Machine-learning estimates, not calculations

[ML-estimated r2SCAN+rVV10] MgCu2-type HfMo2(100)/hexagonal TiSe(10-10): ideal work of separation (W_sep) = 2.64 J/m2